# Neural-network predictions for materials that may not exist (not simulated directly)

Formula	Space group	System	Theory	Remark	Result
H7C4N5O2	P21/c	-	ML-DFT-r2SCAN	-	electronic permittivity by r2SCAN 2.75
tin	No. 141	Co in dilute solid solution	ML-DFT-r2SCAN	-	heat of solution from its element 1.30 eV
SbPt on top of amorphous HfO₂	-	-	ML-DFT-r2SCAN	a learned potential made the glass; this method failed a lab check	effective work function 4.74 eV
interface of LaGa₀.₂₅Sc₀.₇₅O₃ with AgTa₀.₂₅Sb₀.₇₅O₃, strained to Ba₀.₅Ca₀.₅SnO₃ (001)	-	-	an ML model of a dielectric-dependent hybrid+SOC	this method failed a lab check	electron barrier from the first layer into the second -3.78 eV
Ta₂B/AlN(101̄0) metal-semiconductor junction	-	-	ML-r2SCAN with HSE06 band edges	this method failed a lab check	electron barrier 2.47 eV
V5Si3 on BeTe(110)	-	-	ML-r2SCAN with HSE06 band edges	this method failed a lab check	electron barrier 1.59 eV
a-S₆₈Sb₈Ga₄Te₂₀	-	-	ML-r2SCAN+rVV10	a learned potential made the glass	formation energy -0.01 eV/atom
K₂Zn₃O₄	No. 15	(110) surface plane	ML-DFT-r2SCAN	-	surface energy 0.65 J/m²
ZnMg₆Te₈	No. 1	-	ML-r2SCAN+rVV10	-	predicted band gap 1.36 eV
NaLiGa₁₆Ag₁₄O₃₂	No. 5	-	ML-r2SCAN+rVV10	-	shear modulus 36.5 GPa
Sr₁₅NbSi₂₂C₂	No. 8	(001) surface plane	an ML model of the study of adsorption in HSE06 (starting from r2SCAN's structures)	-	adsorption energy of H by HSE06 -0.53 eV
Hf₂₄Sn₁₅Bi	No. 44	-	ML-DFT-r2SCAN	-	shear modulus 66 GPa
MnIr₃Al₄	No. 123	(110) surface plane	ML-DFT-r2SCAN	-	adsorption energy of O by r2SCAN -1.04 eV
amorphous Fe76Hf16Ta8 oxide	-	-	ML-DFT-r2SCAN	a learned potential made the glass	static dielectric constant 16.8
InGa₃S₅	No. 4	-	ML-DFT-r2SCAN	without LO-TO splitting	top optical phonon 402 cm⁻¹
Cs₂MgGeTe₄	No. 121	-	ML-TASK	-	predicted band gap 1.72 eV
Ti2GeC	P63/mmc	(10-10) surface	ML-DFT-r2SCAN	-	adsorption energy of OOH by r2SCAN 2.30 eV
interface between amorphous Ta₀.₉Ga₀.₁O₂.₄ and GaN	-	-	ML-r2SCAN with hybrid band edges	a learned potential made the glass; this method failed a lab check	electron barrier 1.31 eV
ScSn₂Bi₃	No. 139	-	ML-HSE06 with spin-orbit coupling	-	predicted band gap 0.00 eV
Ba₄In₅	No. 194	(101̄1) surface plane	ML-DFT-r2SCAN	-	surface energy 0.54 J/m²
Mg₉Co₂₀Pd₃	No. 47	-	ML-DFT-r2SCAN	-	energy of formation -0.01 eV per atom
CaMg₉Zn₂	No. 141	(110) surface plane	ML-DFT-r2SCAN	-	work function 3.55 eV
Zn₂Tc₃Ru₆Pt	No. 221	-	ML-DFT-r2SCAN	-	predicted band gap 0.00 eV
YIr₂(111) [Fd3̄m] on a Bi₂GeO₅(110) [Cmc2₁] substrate	-	-	ML-r2SCAN+rVV10 with HSE06 band edges	this method failed a lab check	electron barrier 0.43 eV